crystalline Os3WN4/a-HfSiO4 was studied in ML-DFT-r2SCAN (remark: a learned potential made the glass; this method failed a lab check), where its effective work function equals 5.14 eV.
crystalline AgCu/a-Al2O3 was studied in ML-DFT-r2SCAN (remark: a learned potential made the glass; this method failed a lab check), where its effective work function equals 4.29 eV.
ReRu/a-Al2O3, interfacial oxygen 2 nm⁻² was studied in ML-DFT-r2SCAN (remark: a learned potential made the glass; this method failed a lab check), where its effective work function equals 4.66 eV.
Within ML-DFT-r2SCAN, W3V on amorphous SiO2 (remark: a learned potential made the glass; this method failed a lab check) is found to have an effective work function of 4.10 eV.
Within ML-DFT-r2SCAN, AgPb on amorphous ZrO2 (remark: a learned potential made the glass; this method failed a lab check) is found to have an effective work function of 4.08 eV.
Ti3Mn on amorphous HfO2 with 7 O/nm² between them was studied in ML-DFT-r2SCAN (remark: a learned potential made the glass; this method failed a lab check), where its effective work function equals 3.61 eV.
Within ML-DFT-r2SCAN, crystalline TiHfPd2/a-SiO2 (remark: a learned potential made the glass; this method failed a lab check) is found to have an effective work function of 3.96 eV.
Within ML-DFT-r2SCAN, crystalline Zr3HfC4/a-Al2O3 (remark: a learned potential made the glass; this method failed a lab check) is found to have an effective work function of 4.50 eV.
Within ML-DFT-r2SCAN, crystalline CuAlN2/a-HfSiO4, interfacial oxygen 2 nm⁻² (remark: a learned potential made the glass; this method failed a lab check) is found to have an effective work function of 4.53 eV.
crystalline Pt/a-SiO2 was studied in ML-DFT-r2SCAN (remark: a learned potential made the glass; this method failed a lab check), where its effective work function equals 5.38 eV.
Within ML-DFT-r2SCAN, PdZr/a-Al2O3, interfacial oxygen 7 nm⁻² (remark: a learned potential made the glass; this method failed a lab check) is found to have an effective work function of 4.13 eV.
Within ML-DFT-r2SCAN, Os3Nb/a-HfO2, interfacial oxygen 7 nm⁻² (remark: a learned potential made the glass; this method failed a lab check) is found to have an effective work function of 4.86 eV.
Within ML-DFT-r2SCAN, Mo3Ni/a-SiO2 (remark: a learned potential made the glass; this method failed a lab check) is found to have an effective work function of 4.15 eV.
Within ML-DFT-r2SCAN, crystalline Ta3TiC4/a-HfSiO4, interfacial oxygen 4.5 nm⁻² (remark: a learned potential made the glass; this method failed a lab check) is found to have an effective work function of 4.21 eV.
crystalline MoZrC2/a-Al2O3 was studied in ML-DFT-r2SCAN (remark: a learned potential made the glass; this method failed a lab check), where its effective work function equals 3.96 eV.
OsRu/a-Al2O3, interfacial oxygen 4.5 nm⁻² was studied in ML-DFT-r2SCAN (remark: a learned potential made the glass; this method failed a lab check), where its effective work function equals 5.35 eV.
Within ML-DFT-r2SCAN, crystalline Zr3TiC4/a-Al2O3 (remark: a learned potential made the glass; this method failed a lab check) is found to have an effective work function of 4.31 eV.
Rh3Ba on amorphous HfO2 was studied in ML-DFT-r2SCAN (remark: a learned potential made the glass; this method failed a lab check), where its effective work function equals 3.55 eV.
largely disordered ScTc on amorphous ZrO2 was studied in ML-DFT-r2SCAN (remark: a learned potential made the glass; this method failed a lab check), where its effective work function equals 3.53 eV.
BiHf on amorphous HfO2 with 7 O/nm² between them was studied in ML-DFT-r2SCAN (remark: a learned potential made the glass; this method failed a lab check), where its effective work function equals 3.88 eV.
crystalline W3Ru on amorphous ZrO2 was studied in ML-DFT-r2SCAN (remark: a learned potential made the glass; this method failed a lab check), where its effective work function equals 4.12 eV.
TiIn/a-ZrO2 was studied in ML-DFT-r2SCAN (remark: a learned potential made the glass; this method failed a lab check), where its effective work function equals 3.84 eV.
Rh3Ru/a-Al2O3 was studied in ML-DFT-r2SCAN (remark: a learned potential made the glass; this method failed a lab check), where its effective work function equals 4.75 eV.
crystalline Nb3Os/a-Al2O3, interfacial oxygen 4.5 nm⁻² was studied in ML-DFT-r2SCAN (remark: a learned potential made the glass; this method failed a lab check), where its effective work function equals 4.28 eV.